Estimated by a model fitted to DFT

formula & space group & case & functional & migration barrier [eV] \\
\hline
calcium difluoride (CaF$_2$) & #225 & migration of the La interstitial, fluorite-type, +3 charge state & ML-predicted r2SCAN & 3.05 \\
aluminum(III) oxide (Al$_2$O$_3$) & #12 & migration of the Pt interstitial, θ-phase, +1 charge state & ML-estimated r2SCAN & 0.62 \\
lithium metatantalate (LiTaO$_3$) & #161 & migration of the Be interstitial, rhombohedral, +2 charge state & ML-predicted HSE06 & 1.04 \\
SiC & F-43m & Mn migration by the interstitial mechanism, 3C, charge +3 & surrogate r2SCAN & 2.95 \\
magnesium monoxide (MgO) & - & migration of the Ag interstitial, +2 charge state & ML-estimated r2SCAN & 0.82 \\
nickel monosilicide (NiSi) & #62 & diffusion of Si-site F via Si vacancies, orthorhombic & ML-predicted r2SCAN & 1.48 \\
tin(IV) oxide (SnO$_2$) & #136 & migration of the Pd interstitial, rutile, neutral & ML-estimated r2SCAN & 0.41 \\
CdTe & F-43m & C migration by the interstitial mechanism, zinc-blende, charge -1 & ML-estimated r2SCAN & 0.73 \\
nickel (Ni) & - & diffusion of Ni-site Te via Ni vacancies & estimated r2SCAN & 1.39 \\
yttrium(III) fluoride (YF$_3$) & #62 & migration of the As interstitial, orthorhombic, +3 charge state & ML-estimated HSE06 & 1.73 \\
hafnium(IV) oxide (HfO$_2$) & #29 & migration of the Ag interstitial, polar orthorhombic, +2 charge state & ML-r2SCAN & 1.66 \\
ZnO & P63mc & I migration by the interstitial mechanism, wurtzite, charge -1 & ML-predicted r2SCAN & 0.91 \\
ZnSe & F-43m & Ti migration by the interstitial mechanism, zinc-blende, charge +2 & ML-predicted r2SCAN & 1.21 \\
gallium sesquioxide (Ga$_2$O$_3$) & #12 & migration of the vanadium interstitial, β-phase, +2 charge state & surrogate r2SCAN & 0.96 \\
titanium(IV) oxide (TiO$_2$) & #136 & migration of the Ta interstitial, rutile, +5 charge state & ML-estimated HSE06 & 1.4 \\
titanium disilicide (TiSi$_2$) & #70 & diffusion of Si-site Au via Si vacancies, C54 & estimated r2SCAN & 1.47 \\
ZnS & F-43m & N migration by the interstitial mechanism, zinc-blende, charge 0 & surrogate r2SCAN & 1.41 \\
InP & F-43m & Lu migration by the vacancy mechanism, zinc-blende, on In's site, paired with a vacancy of In, charge -3 & ML-estimated r2SCAN & 1.76 \\
germanium (Ge) & - & migration of the Ta interstitial, +2 charge state & ML-predicted r2SCAN & 1.57 \\
trisilicon tetranitride (Si$_3$N$_4$) & #176 & diffusion of N-site Se via N vacancies, β-phase, +2 charge state & ML-predicted r2SCAN & 5.12 \\
zirconium(III) nitride (ZrN) & #225 & diffusion of Zr-site As via Zr vacancies, rock-salt & ML-r2SCAN & 3.12 \\
ZrO2 & P21/c & Zn migration by the interstitial mechanism, monoclinic, charge +2 & ML-r2SCAN & 2.22 \\
gallium(III) antimonide (GaSb) & - & migration of the Pt interstitial, neutral & surrogate HSE06 & 0.56 \\
tungsten(IV) selenide (WSe$_2$) & #194 & migration of the Sb interstitial, bulk 2H, +1 charge state & ML-r2SCAN & 1.11 \\